According to ML-r2SCAN+rVV10 with HSE06 band edges, CuZn(110) on PbWO4(101) (scheelite structure) has an electron barrier of 1.96 eV.